The room-temperature ML-estimated phononic thermal conductivity for SmSn4P12 is approximately 2.36 W m⁻¹ K⁻¹. The room-temperature ML-estimated phononic thermal conductivity of Cu0.184Ba0.736Fe4Sb12.04 is 1.56 W/(m K).